A fitted model's guesses for materials that may not exist (not first-principles results).

## La2ScFe2Co5B4 (P4/m)
ML-r²SCAN results
elastic constant C33: 239 GPa

## Sc6O13 (Fmmm)
ML-r2SCAN+U results
elastic constant C33: 269 GPa